Estimates for ideal, clean interfaces

When I4/mmm NbGa3(001) on Fd-3m YNi2(100) is calculated with surrogate r2SCAN+rVV10, the work of separation is 2.98 J/m². When P63/mmc Ti3SiC2(0001) on R-3m UO2F2(0001) is calculated with surrogate r2SCAN+rVV10 (remark: this method failed a lab check: work of separation), the work of separation is 2.68 J/m².